Surrogate-model predictions for known or invented materials (not simulated directly).

Calculations on Mg2FeC6N6 (P-31m, #162) with ML-HSE06 hybrid DFT yield an electronic part of the relative permittivity (ε_el) of 3.0.

With ML-HSE06 + SOC, we obtain for Zn0.1875Cd0.8125S0.625Se0.375/Al0.875Ga0.125As0.875P0.125 (substrate: GaAs(001)) (remark: this method failed a lab check) a conduction band offset ΔE_c (positive if lower in Zn0.1875Cd0.8125S0.625Se0.375) of 0.8 eV.

Calculations on the (001) surface of Er11Te6S2O8 (P-4) with an ML model of the study of adsorption in HSE06+D4 (starting from r2SCAN's structures) yield a hydrogen adsorption energy E_ads at the HSE06-D4 level of -0.6 eV.

Calculations on Ba4Ra8Sb3Rh3O24 (P4_1, #76) with ML-r2SCAN meta-GGA (remark: without LO-TO splitting) yield a maximum zone-center phonon frequency (no LO-TO splitting) of 714 cm⁻¹.